Estimated by a model fitted to DFT

MoS2 [P63/mmc], migration of interstitial Cl, bulk 2H, charge +1
functional: ML-predicted r2SCAN
energy barrier for diffusion (excluding formation): 0.73 eV

zinc-blende GaAs, nearest-neighbor pair of an oxygen atom at an interstitial site and interstitial fluorine
functional: ML-HSE06
remark: shallow levels aren't counted
thermodynamic charge transition level (+1/-1) from the valence band: 0.24 eV

InP [F-43m], vacancy-mediated Nb diffusion, zinc-blende, on In's site, paired with a vacancy of In, charge -1
functional: ML-estimated r2SCAN
migration energy: 1.81 eV

monoclinic HfO2 [P21/c], interstitial copper beside boron in place of one hafnium atom
functional: ML-estimated HSE06
binding energy (positive if they attract) (B_Hf(-1) + Cu_i(-1) → B_Hf–Cu_i(-2)): 1.98 eV

zircon, ZrSiO4, complex of the Re_Si substitutional defect and one Ga atom in place of a host Zr atom at nearest-neighbour separation
functional: estimated HSE06
binding energy of the 0 complex: 0.76 eV

zinc-blende SiGe, nearest-neighbor pair of substitutional magnesium on the germanium sublattice and boron on the silicon site, an ordered alloy
functional: ML-estimated HSE06
remark: shallow levels aren't counted
transition level above valence band (-1/-3): 0.79 eV

ZnO [P63mc], -1 state of N on the O site paired with a O vacancy, wurtzite
functional: ML-r2SCAN
hopping barrier for long-range diffusion: 2.64 eV

MgO [Fm-3m], Fe-on-Mg substitution and S substituting for O on neighbouring sites
functional: ML-HSE06
remark: shallow levels aren't counted
ε(-1/-2) above the valence band maximum: 6.39 eV

silicon, complex of substitutional Sb on the Si sublattice and a Mn_i interstitial
functional: ML-HSE06
fixed-charge binding energy (q = +2): -0.22 eV

α-quartz SiO2, nearest-neighbor pair of a Fe interstitial and Sr on the Si site
functional: surrogate HSE06
remark: shallow levels aren't counted
transition level below conduction band (+1/0): 5.34 eV

bixbyite Y2O3, nearest-neighbor pair of C in place of one O atom and substitutional As on the Y sublattice
functional: surrogate HSE06
complex binding energy, As_Y(0) + C_O(-1) → As_Y–C_O(-1): 2.36 eV

AlN, interstitial Ru with charge +4, wurtzite
functional: ML-estimated HSE06
migration energy: 2.83 eV